{"formula": "Al9Co4Ir2Pd3", "sg": "P42/mnm", "xc": "ML-r2SCAN", "maximum plasma energy ħω_p [eV]": 4.61}